Machine-learning estimates, not calculations

Within ML-predicted r²SCAN+rVV10, hexagonal Nb₃S₄(112̄0)/chalcopyrite CaGeN₂(100) (remark: this method failed a lab check: work of separation) is found to have an interface separation energy of 1.81 J m⁻².
tetragonal TaMoN(001)/orthorhombic CoB(110) was studied in ML-predicted r²SCAN+rVV10, where its interface separation energy equals 2.41 J m⁻².
Within ML-predicted r²SCAN+rVV10, Fm-3m Cu(100) on R-3m RbSmO2(0001) (remark: this method failed a lab check: work of separation) is found to have an interface separation energy of 0.42 J m⁻².
Within ML-predicted r²SCAN+rVV10, hexagonal BeO(101̄0)/tetragonal MgF₂(110) is found to have an interface separation energy of 0.64 J m⁻².
tetragonal Co₂B(110)/B2 YAg(110) was studied in ML-predicted r²SCAN+rVV10, where its interface separation energy equals 3.92 J m⁻².
a Sn(100)/PdSi(111) stack was studied in ML-predicted r²SCAN+rVV10 (remark: this method has passed no lab check, and failed one on pairs that react), where its work of interfacial separation per unit area equals 1.54 J m⁻².
Within ML-predicted r²SCAN+rVV10, pyrochlore Bi₂Ir₂O₇(100)/cubic Cu₃Au(100) is found to have an interface separation energy of 1.62 J m⁻².
a Fe(110)/Ti-terminated CaTiO₃(010) stack was studied in ML-predicted r²SCAN+rVV10 (remark: this method failed a lab check: a work of adhesion's change between two substrates), where its work of interfacial separation per unit area equals 2.02 J m⁻².
Within ML-predicted r²SCAN+rVV10, A15 Nb₃Au(100)/trigonal Tm₂O₂S(011̄1) (remark: this method failed a lab check: work of separation) is found to have an interface separation energy of 2.1 J m⁻².
tetragonal NbPd₃(101)/tetragonal Ba₃SiO₅(112) was studied in ML-predicted r²SCAN+rVV10 (remark: this method failed a lab check: work of separation), where its interface separation energy equals 0.67 J m⁻².
NaCl-type HoS(100)/tetragonal PdSe(001) was studied in ML-predicted r²SCAN+rVV10 (remark: this method failed a lab check: work of separation), where its interface separation energy equals 1.66 J m⁻².
Within ML-predicted r²SCAN+rVV10, tetragonal Ba₂Nb₅O₉(001)/orthorhombic YSi(001) is found to have an interface separation energy of 1.48 J m⁻².
tetragonal Pd₄S(001)/tetragonal CaO₂(001) was studied in ML-predicted r²SCAN+rVV10 (remark: this method failed a lab check: work of separation), where its interface separation energy equals 1.07 J m⁻².
cubic CoSi₂(111)/hexagonal MoSe₂(0001) was studied in ML-predicted r²SCAN+rVV10 (remark: this method failed a lab check: work of separation), where its interface separation energy equals 0.46 J m⁻².
Within ML-predicted r²SCAN+rVV10, hexagonal Ru(101̄1)/Chevrel-phase Mo₃Te₄(101̄1) is found to have an interface separation energy of 2.2 J m⁻².
tetragonal PdHg(110)/rhombohedral RbSmSe₂(101̄4) was studied in ML-predicted r²SCAN+rVV10 (remark: this method failed a lab check: work of separation), where its interface separation energy equals 0.7 J m⁻².